Machine-learning estimates, not calculations

A pair made of lutetium at the hafnium position and phosphorus at the hafnium position in m-HfO2 was studied in ML-predicted HSE06, where its binding energy (positive if they attract) (Lu_Hf(-1) + P_Hf(-1) → Lu_Hf–P_Hf(-2)) equals 0.04 eV.